Machine-learning estimates (not simulated directly):

The bromine vacancy (V_Br) in triclinic C13H20Br2O5 [P1] was studied in ML-HSE06 hybrid DFT (remark: further charges may be stable), where its (+1/0) thermodynamic transition level above the valence band edge equals 1.9 eV.